Estimated by a model fitted to DFT

ML-r²SCAN+rVV10 run on Mg(0001) on YAlO3(100) (orthorhombic perovskite structure) (remark: this method failed a lab check: a work of adhesion's change between two substrates) finished: work of separation = 1.04 J m-2
ML-r²SCAN+rVV10 run on cubic Fe (110) on top of hexagonal Be (0001) finished: work of separation = 4.83 J m-2
ML-r²SCAN+rVV10 run on monoclinic MgV2O6 (001) on top of tetragonal BaAu2O4 (101) finished: work of separation = 1.29 J m-2
ML-r²SCAN+rVV10 run on cubic HoRh (111) on top of tetragonal MoSi2 (101) finished: work of separation = 3.94 J m-2
ML-r²SCAN+rVV10 run on film of Rh (001) on CoO-ended delafossite-type PtCoO2 (01−11) (remark: this method has passed no lab check, and failed one on pairs that react) finished: work of separation = 2.98 J m-2
ML-r²SCAN+rVV10 run on Fm-3m LaMg3(100) on Fm-3m LuS(100) finished: work of separation = 1.36 J m-2
ML-r²SCAN+rVV10 run on orthorhombic V2C (010) on top of hexagonal Tm (10-11) finished: work of separation = 3.89 J m-2
ML-r²SCAN+rVV10 run on tetragonal In (110) on top of cubic Au (111) finished: work of separation = 1.81 J m-2